GaAs (100) contacted by Mo3Ga by ML-r2SCAN with HSE06 band edges (remark: this method failed a lab check) → n-type barrier height 0.65 eV
Be3Ge2Nb2O12 [P-1] by ML-r2SCAN+U → shear elastic modulus 120 GPa
amorphous Ge24Si21Se55 by ML-r2SCAN with HSE06's shift (remark: a learned potential made the glass; this method failed a lab check) → estimated Tauc gap energy ET 1.46 eV
Ba2 Ga1 S5 Y1(100) [Pnma, No. 62], from the bulk band edges by ML-r2SCAN+rVV10 → ionisation energy 5.67 eV